Surrogate-model predictions

| Formula | Method | Remark | W_sep [J/m2] |
|---|---|---|---|
| HfGeO4 (001)/ThO2 (111) | ML-r2SCAN+rVV10 | - | 1.76 |
| P-421c Pd4Se(100) on Pnma SrRuO3(100) | ML-r2SCAN+rVV10 | - | 2.06 |
| MoB (001)/FeNi3 (100) | ML-r2SCAN+rVV10 | - | 5.29 |
| Pt (111)/HgF2 (111) | ML-r2SCAN+rVV10 | this method failed a lab check: work of separation | 1.37 |
| Re (0001)/Sr3SnO (100) | ML-r2SCAN+rVV10 | - | 2.11 |
| BaAg5 (0001)/PtSe2 (0001) | ML-r2SCAN+rVV10 | - | 0.97 |
| ScPdSb (100)/BaSnO3 (100) | ML-r2SCAN+rVV10 | - | 1.72 |
| P (010)/Mg2Si (110) | ML-r2SCAN+rVV10 | - | 0.79 |